Surrogate-model predictions

estimated r2SCAN+rVV10 gives MgAg(110) grown on W₅Si₃(100) a work of interfacial separation of 2.1 J m⁻².

estimated r2SCAN+rVV10 gives Ag(111) on MgSiN2(100) (β-NaFeO2 structure) (remark: this method failed its lab check) a work of separation (WoS) of 1.3 J m⁻².

estimated r2SCAN+rVV10 gives LuNiSb(110) grown on AlSb(110) a work of interfacial separation of 2 J m⁻².

estimated r2SCAN+rVV10 gives bcc W(110) grown on Rb₂Se(110) (remark: this method failed a lab check: work of separation) a work of interfacial separation of 1.1 J m⁻².